Machine-learning estimates, not calculations

| crystal | symmetry | case | method | result |
|---|---|---|---|---|
| ordered Hf$_{0.5}$Zr$_{0.5}$O$_2$ | Pc, no. 7 | Li$_{Zr}$–Li$_{Zr}$, an ordered alloy | estimated HSE06 | complex binding energy for (Li$_{Zr}$–Li$_{Zr}$)[6-] from Li$_{Zr}$[3-] + Li$_{Zr}$[3-] (energy cost of separating the pair) -1.12 eV |
| monoclinic HfO$_2$ | P2$_1$/c, no. 14 | Li$_{i}$–N$_{i}$ | ML-estimated HSE06 | complex binding energy for (Li$_{i}$–N$_{i}$)[3+] from Li$_{i}$[+] + N$_{i}$[2+] (energy cost of separating the pair) -0.17 eV |
| wurtzite ZnO | P6$_3$mc, no. 186 | Ge$_{Zn}$–Sn$_{Zn}$ | ML-HSE06 | complex binding energy for (Ge$_{Zn}$–Sn$_{Zn}$)[2+] from Ge$_{Zn}$[+] + Sn$_{Zn}$[+] (energy cost of separating the pair) 0.19 eV |
| 3C-SiC | F-43m | Cl on C's site next to Ti on Si's site | estimated HSE06 | complex binding energy for (Cl$_{C}$–Ti$_{Si}$)[+] from Cl$_{C}$[+] + Ti$_{Si}$[0] (energy cost of separating the pair) 0.92 eV |
| monoclinic ZrO$_2$ | P2$_1$/c, no. 14 | Va$_{O}$–C$_{i}$ | surrogate HSE06 | complex binding energy for (Va$_{O}$–C$_{i}$)[2-] from Va$_{O}$[0] + C$_{i}$[2-] (energy cost of separating the pair) 1.47 eV |